Estimates, from a fitted model

# ML-estimated thermal conductivity λ [W/(m K)]; ML-estimated melting point [K]; ML-estimated formation enthalpy [eV/atom]
Br2FeO6 (space group C2/m, No. 12) = 2.93 609 -0.34
Zn2SnSe3 = 1.38 1087 -0.62
Ag0.0799Au0.3901Pd0.562Sn0.968 = 29.3 861 -0.39
Ca0.98Mg0.02CO3 = 2.33 1350 -2.52
La0.1Ga0.9N = 11.2 2011 -0.76
Tl3V0.96Ti0.04Se7 (space group R3m, No. 160) = 0.402 748 -0.38
Sc0.07In0.93N = 27.4 1694 -0.22
RbNaTe = 1.08 1059 -1.16
Al3SbTe3 = 2.07 1235 -0.54
ZnSnP1.66Sb0.34 = 2.87 1058 -0.26
Cd0.98Fe0.02Cl2 = 1.77 866 -1.33
C3SeO9 = 2.90 371 -0.99
Sb4Se3 = 0.88 857 -0.18
Zn2Ga2O5 = 12.1 1885 -2.07
NaMgAl12HgRu = 14.0 1076 -0.18
ScCoSb (space group F-43m, No. 216) = 8.1 1629 -0.75